| crystal | symmetry | system | theory | remark | result |
|---|---|---|---|---|---|
| PbB2O3F2 | P31m | temperature: 300 | ML-r2SCAN meta-GGA | - | Tr(κ_L)/3 of the isotopically pure material at room temperature (BTE, r2SCAN functional) 8.0 W/m-K |
| Sb37As7Se43Te13 glass | - | - | ML-r2SCAN meta-GGA | a learned potential made the glass | ε(0) 31.8 |
| Te21Ge63S16 glass | - | - | ML-r2SCAN meta-GGA | a learned potential made the glass | ε(0) 25.2 |
| trigonal Pd2YLaN2(10-10) | P-3m1, #164 | - | ML-r2SCAN meta-GGA | - | electron work function 3.31 eV |
| tetragonal Ta8Sr2O11 | I4/mmm, #139 | - | ML-r2SCAN meta-GGA | - | ρ(300 K) 49 μΩ·cm |
| rhombohedral Al15Zn8BO32 | R-3m, #166 | - | ML-r2SCAN meta-GGA | without LO-TO splitting | maximum zone-center phonon frequency (no LO-TO splitting) 858 cm⁻¹ |
| W3TiO | Pm-3m | (110) surface | ML-r²SCAN+rVV10 | - | electron work function 4.35 eV |
| monoclinic RhSm2Cu5(201) | C2/m, #12 | - | ML-DFT (PBEsol) | - | electron work function 3.45 eV |
| SrNiIn2 | Cmcm | - | ML-r2SCAN meta-GGA | - | ρ(300 K) 20.2 μΩ·cm |
| Ge39Si16Te45 glass | - | - | ML-r²SCAN+D3 | a learned potential made the glass | estimated E_g (without band tails) 1.07 eV |
| monoclinic scandium(III) sulfate (Sc2(SO4)3) | C2/c, #15 | - | ML-HSE06 hybrid DFT | without LO-TO splitting | maximum zone-center phonon frequency (no LO-TO splitting) 1321 cm⁻¹ |
| YCa2MoN4 | Cm | - | ML-DFT (PBEsol) | - | bulk elastic modulus 108 GPa |